Estimates for ideal, clean interfaces

compound, method, work per unit area to separate the interface into two free surfaces [J m⁻²]
BaO (100) on SiSe2 (110), ML-estimated r²SCAN+rVV10, 0.26